Ba2V3O8(OH) (P21/m) by ML-hybrid DFT (HSE06) → electronic permittivity 3.70
BaLaMnO4 (I4mm) by ML-r2SCAN+U → estimated band gap 0.00 eV
melt-quenched amorphous W0.53Ta0.05B0.42 by ML-DFT (r2SCAN) (remark: a learned potential made the glass) → formation energy 0.00 eV/atom
Zn4Sr (I4/mmm, No. 139) by ML-DFT (r2SCAN) → estimated band gap 0.00 eV
TiMnAu10 (P-62m) by ML-DFT (r2SCAN) → plasma frequency 4.07 eV
single-layer BiOBr/IrTe2 by ML-r2SCAN+rVV10 → unrelaxed work of separation 0.23 J/m²
(001) Au2PtLa2 surface (C2/m, No. 12) by ML-RPBE → adsorption energy of S by RPBE -1.99 eV
Ni (001)/Ta2O5 (100) interface by ML-r2SCAN+rVV10 with HSE06 band edges → electron barrier 0.99 eV
single-layer BiOBr/NbC (100) by ML-r2SCAN+rVV10 with HSE06 band edges (remark: this method failed a lab check) → electron barrier -0.55 eV
Ca2Li8TeSeO12 (P-1, No. 2) by ML-DFT (r2SCAN) → electron effective mass 0.75 electron masses
interface of In0.5625Al0.4375As with In0.5Ga0.5As, pseudomorphic on InP(001) by ML-HSE06 + SOC (remark: this method failed a lab check) → hole barrier from the first layer into the second -0.23 eV
CuP2 (P4_32_12, No. 96) by ML-DFT (r2SCAN) → electronic permittivity 12.9